Formula	Symmetry	System	Functional	Remark	Result
Bi3W gate on amorphous HfO2	-	-	ML-r²SCAN	a learned potential made the glass; this method failed a lab check	effective metal work function 4.34 eV
triclinic bismuth copper indium oxide Bi2CuInO6	No. 2	Er-on-In substitution	an ML model of the study of a defect (r²SCAN+rVV10, against HSE06's band edges)	further charges may be stable	defect formation energy E_f (EF at midgap, most favorable chemical potentials) 0.44 eV
Rb2KInF6	R3	-	ML-r²SCAN	-	hole effective mass mp* 28.7 m_e
Al4Si3O12	P-1	-	ML-HSE06, on the structure from r²SCAN+U	-	ε∞ 2.89